# Estimates from a network trained on simulations for real and hypothetical materials (not simulated directly)

[ML-r2SCAN] interface between Fe3Sc and a-ZrO2 (remark: a learned potential made the glass; this method failed a lab check): effective work function = 3.74 eV
[ML-r2SCAN] Cu3Ca on amorphous HfO2 with 7 O/nm² between them (remark: a learned potential made the glass; this method failed a lab check): effective work function = 3.98 eV
[ML-r2SCAN] interface between Pt3Cd and a-Al2O3 (remark: a learned potential made the glass; this method failed a lab check): effective work function = 4.73 eV
[ML-r2SCAN] interface between largely disordered Zr3Zn and a-HfO2, with 4.5 O/nm² at the interface (remark: a learned potential made the glass; this method failed a lab check): effective work function = 3.62 eV
[ML-r2SCAN] interface between Co3Ru and a-ZrO2 (remark: a learned potential made the glass; this method failed a lab check): effective work function = 4.43 eV
[ML-r2SCAN] interface between IrOs and a-HfSiO4 (remark: a learned potential made the glass; this method failed a lab check): effective work function = 4.88 eV
[ML-r2SCAN] interface between crystalline Sb3Ti and a-HfO2, with 4.5 O/nm² at the interface (remark: a learned potential made the glass; this method failed a lab check): effective work function = 4.52 eV
[ML-r2SCAN] Sn3Pt on amorphous ZrO2 (remark: a learned potential made the glass; this method failed a lab check): effective work function = 4.27 eV
[ML-r2SCAN] interface between crystalline Re and a-SiO2 (remark: a learned potential made the glass; this method failed a lab check): effective work function = 4.55 eV
[ML-r2SCAN] interface between crystalline V3Zr and a-HfO2, with 7 O/nm² at the interface (remark: a learned potential made the glass; this method failed a lab check): effective work function = 3.59 eV
[ML-r2SCAN] interface between crystalline W3TiC4 and a-ZrO2, with 2 O/nm² at the interface (remark: a learned potential made the glass; this method failed a lab check): effective work function = 4.67 eV
[ML-r2SCAN] crystalline TaC on amorphous Al2O3 with 2 O/nm² between them (remark: a learned potential made the glass; this method failed a lab check): effective work function = 4.93 eV
[ML-r2SCAN] interface between Ru3Hf and a-HfSiO4 (remark: a learned potential made the glass; this method failed a lab check): effective work function = 4.35 eV
[ML-r2SCAN] crystalline Ti3NbN4 on amorphous SiO2 (remark: a learned potential made the glass; this method failed a lab check): effective work function = 3.53 eV
[ML-r2SCAN] interface between crystalline Zr3TiC4 and a-Al2O3 (remark: a learned potential made the glass; this method failed a lab check): effective work function = 4.31 eV
[ML-r2SCAN] crystalline NbTaN2 on amorphous HfO2 with 7 O/nm² between them (remark: a learned potential made the glass; this method failed a lab check): effective work function = 5.27 eV
[ML-r2SCAN] interface between AuTi and a-ZrO2 (remark: a learned potential made the glass; this method failed a lab check): effective work function = 3.89 eV
[ML-r2SCAN] interface between crystalline NbRe and a-Al2O3 (remark: a learned potential made the glass; this method failed a lab check): effective work function = 4.20 eV
[ML-r2SCAN] interface between Re3Fe and a-ZrO2, with 2 O/nm² at the interface (remark: a learned potential made the glass; this method failed a lab check): effective work function = 4.38 eV
[ML-r2SCAN] interface between crystalline IrW and a-ZrO2 (remark: a learned potential made the glass; this method failed a lab check): effective work function = 4.37 eV
[ML-r2SCAN] interface between IrTc and a-HfO2, with 7 O/nm² at the interface (remark: a learned potential made the glass; this method failed a lab check): effective work function = 5.43 eV
[ML-r2SCAN] interface between Cr3Ta and a-HfO2 (remark: a learned potential made the glass; this method failed a lab check): effective work function = 3.86 eV
[ML-r2SCAN] interface between PbSi3 and a-ZrO2 (remark: a learned potential made the glass; this method failed a lab check): effective work function = 4.08 eV
[ML-r2SCAN] interface between AlZr and a-ZrO2, with 2 O/nm² at the interface (remark: a learned potential made the glass; this method failed a lab check): effective work function = 3.68 eV
[ML-r2SCAN] interface between CoAg and a-HfO2 (remark: a learned potential made the glass; this method failed a lab check): effective work function = 4.06 eV
[ML-r2SCAN] interface between GaW and a-SiO2 (remark: a learned potential made the glass; this method failed a lab check): effective work function = 4.32 eV
[ML-r2SCAN] interface between BaSi and a-HfO2, with 7 O/nm² at the interface (remark: a learned potential made the glass; this method failed a lab check): effective work function = 3.44 eV
[ML-r2SCAN] interface between crystalline MoZrC2 and a-ZrO2 (remark: a learned potential made the glass; this method failed a lab check): effective work function = 4.03 eV
[ML-r2SCAN] interface between MgRh and a-Al2O3 (remark: a learned potential made the glass; this method failed a lab check): effective work function = 3.60 eV
[ML-r2SCAN] interface between crystalline W3Ta and a-ZrO2 (remark: a learned potential made the glass; this method failed a lab check): effective work function = 3.90 eV
[ML-r2SCAN] interface between InIr and a-HfO2, with 2 O/nm² at the interface (remark: a learned potential made the glass; this method failed a lab check): effective work function = 4.65 eV
[ML-r2SCAN] interface between largely disordered Pt3Ir and a-HfSiO4, with 7 O/nm² at the interface (remark: a learned potential made the glass; this method failed a lab check): effective work function = 6.49 eV